Surrogate-model predictions

When the Cu3Au (111)/Ta-terminated Ta2AlC (0001) interface is calculated with estimated r2SCAN+rVV10 (remark: this method has passed no lab check, and failed one on pairs that react), the work of separation is 4.14 J/m².
We ran estimated r2SCAN+rVV10 on orthorhombic MoGe2 (001) grown on orthorhombic YGe3 (001) and found that its work of separation is 2.37 J/m².
We ran estimated r2SCAN+rVV10 on tetragonal Ta2Se (001) grown on hexagonal CdS (10-10) (remark: this method failed a lab check: work of separation) and found that its work of separation is 0.39 J/m².
When tetragonal Ni3P (110) grown on cubic TiC (100) is calculated with estimated r2SCAN+rVV10, the work of separation is 3.17 J/m².
When tetragonal WSi2 (101) grown on orthorhombic AgCuS (100) is calculated with estimated r2SCAN+rVV10 (remark: this method failed a lab check: work of separation), the work of separation is 1.83 J/m².
We ran estimated r2SCAN+rVV10 on P42/mnm Ti2N(210) on R3m NiS(02-21) and found that its work of separation is 3.77 J/m².
When cubic Cu (110) grown on orthorhombic GeS (100) is calculated with estimated r2SCAN+rVV10 (remark: this method failed a lab check: work of separation), the work of separation is 1.41 J/m².
When cubic BeTe (110) grown on tetragonal Bi2O2Te (103) is calculated with estimated r2SCAN+rVV10, the work of separation is 0.66 J/m².
When cubic AuZn (100) grown on monoclinic As2Te3 (001) is calculated with estimated r2SCAN+rVV10 (remark: this method failed a lab check: work of separation), the work of separation is 1.16 J/m².
We ran estimated r2SCAN+rVV10 on rhombohedral SrSn2As2 (0001) grown on cubic Bi2Ir2O7 (110) and found that its work of separation is 1.35 J/m².
When orthorhombic CoGe2 (110) grown on orthorhombic K2PtS2 (011) is calculated with estimated r2SCAN+rVV10 (remark: this method failed a lab check: work of separation), the work of separation is 1.03 J/m².
We ran estimated r2SCAN+rVV10 on tetragonal FeNi (001) grown on cubic YP (100) and found that its work of separation is 2.3 J/m².
When rhombohedral Ti8C5 (01-12) grown on trigonal TiS2 (0001) is calculated with estimated r2SCAN+rVV10 (remark: this method failed a lab check: work of separation), the work of separation is 1.98 J/m².
We ran estimated r2SCAN+rVV10 on hexagonal V2AlC (0001) grown on hexagonal YCo5 (0001) and found that its work of separation is 5.47 J/m².
When orthorhombic SrCaSi (100) grown on tetragonal GdVO4 (110) is calculated with estimated r2SCAN+rVV10, the work of separation is 1.15 J/m².
When P-6m2 MoP(10-11) on I41/amd ScVO4(100) is calculated with estimated r2SCAN+rVV10 (remark: this method failed a lab check: work of separation), the work of separation is 1.08 J/m².
We ran estimated r2SCAN+rVV10 on I41md NbP(103) on I41/amd WB(001) and found that its work of separation is 2.71 J/m².
We ran estimated r2SCAN+rVV10 on Pm-3m LaSn3(110) on Fm-3m PbTe(100) (remark: this method failed a lab check: work of separation) and found that its work of separation is 0.84 J/m².
When cubic NbN (100) grown on orthorhombic V2B3 (010) is calculated with estimated r2SCAN+rVV10, the work of separation is 5.9 J/m².
We ran estimated r2SCAN+rVV10 on cubic LuPd (110) grown on rhombohedral KNdTe2 (10-14) (remark: this method failed a lab check: work of separation) and found that its work of separation is 1.05 J/m².
We ran estimated r2SCAN+rVV10 on I41/a HfGeO4(001) on Fm-3m LiCl(100) and found that its work of separation is 1.04 J/m².
When hexagonal TiB2 (0001) grown on tetragonal RuO2 (101) is calculated with estimated r2SCAN+rVV10, the work of separation is 6.06 J/m².
When Pnma LaRhO3(001) on I4mm BaSrTi2O6(100) [perovskite (110)] is calculated with estimated r2SCAN+rVV10, the work of separation is 2.83 J/m².
When monoclinic ZrTe3 (10-1) grown on W (110) (Im-3m) is calculated with estimated r2SCAN+rVV10, the work of separation is 2.4 J/m².
When hexagonal Co (0001) grown on tetragonal BaTe3 (100) is calculated with estimated r2SCAN+rVV10 (remark: this method failed a lab check: work of separation), the work of separation is 1.8 J/m².
When orthorhombic LiC (011) grown on cubic Cs2ZrCl6 (110) is calculated with estimated r2SCAN+rVV10, the work of separation is 0.22 J/m².
We ran estimated r2SCAN+rVV10 on orthorhombic TaB (010) grown on tetragonal Nb4N5 (100) and found that its work of separation is 3.5 J/m².
We ran estimated r2SCAN+rVV10 on tetragonal Mo3B2 (100) grown on cubic CsPbF3 (110) (remark: this method failed a lab check: work of separation) and found that its work of separation is 1.18 J/m².
When P4/mbm YB4(001) on I4/mmm MoSi2(001) is calculated with estimated r2SCAN+rVV10, the work of separation is 3.1 J/m².
We ran estimated r2SCAN+rVV10 on cubic Ni (100) grown on cubic Al (110) and found that its work of separation is 4.12 J/m².
We ran estimated r2SCAN+rVV10 on orthorhombic YSi (111) grown on hexagonal MnAs (10-10) and found that its work of separation is 1.71 J/m².
When hexagonal Ti3Al (0001) grown on cubic ZnCr2O4 (111) is calculated with estimated r2SCAN+rVV10 (remark: this method failed a lab check: work of separation), the work of separation is 3.31 J/m².